Machine-learning estimates, not calculations

ML-HSE06 hybrid DFT gives a complex of a Cl interstitial defect and Be substituting for W in 2H-WSe$_2$ an E$_b$ (positive = bound) for E$_F$ = E$_v$ + E$_g$/2 of 1.81 eV. ML-HSE06 hybrid DFT gives a complex of Cl substituting for C and Ag substituting for Si in β-SiC an E$_b$ (positive = bound) for neutral defects of 5.46 eV.